Surrogate-model predictions

formula	space group	system	theory	remark	result
α-Al2O3	-	As on Al's site next to C on O's site	ML-HSE06	shallow levels aren't counted	position of the +5/+4 level above the VBM 0.88 eV
HfZrO4	Pc	Y-on-Zr substitution and substitutional P on the O site side by side, an ordered alloy	ML-predicted HSE06	shallow levels aren't counted	0/-2 ionization level above the VBM 2.88 eV
monoclinic HfO2	-	one Cr atom in an interstitial position and interstitial F side by side	ML-estimated HSE06	shallow levels aren't counted	-1/-2 ionization level above the VBM 5.1 eV
α-quartz SiO2	-	nearest-neighbor pair of substitutional niobium on the silicon sublattice and a magnesium atom occupying a silicon site	ML-estimated HSE06	shallow levels aren't counted	ε(+1/0) referenced to the valence band edge 1.98 eV
wurtzite ZnO	-	nearest-neighbour pair of one Mn atom in an interstitial position and the In_Zn substitutional defect	estimated HSE06	shallow levels aren't counted	ε(+2/+1) − E_V 1.54 eV
c-Si	-	In_Si-N_i pair	ML-predicted HSE06	shallow levels aren't counted	thermodynamic 0/-1 level above the valence band 1.12 eV
diamond-cubic germanium	Fd3̄m	pair made of a substitutional Ga atom and an interstitial vanadium atom	ML-predicted HSE06 hybrid DFT	shallow levels aren't counted	transition level above valence band (+1/0) 0.56 eV
zircon (ZrSiO4)	-	Sn-on-Si substitution immediately neighbouring substitutional W on the Zr site	estimated HSE06	shallow levels aren't counted	-1/-2 level relative to the VBM 5.7 eV
wurtzite BeO	-	As on Be's site next to interstitial Co	ML-predicted HSE06	shallow levels aren't counted	ε(0/-1) above the valence band maximum 7.33 eV
monoclinic ZrO2	P21/c	extra Co atom between lattice sites paired with the F interstitial at nearest-neighbour distance	ML-estimated HSE06	shallow levels aren't counted	+2/+1 level relative to the VBM 1.35 eV
HfSiO4	I41/amd	Ag on Si's site next to Ga on Hf's site	estimated HSE06	shallow levels aren't counted	thermodynamic -3/-4 level above the valence band 3.43 eV
rutile GeO2	-	Ni on the Ge sublattice as a nearest neighbour of an interstitial Na atom	surrogate HSE06	shallow levels aren't counted	thermodynamic charge transition level (+1/0) from the valence band 0.82 eV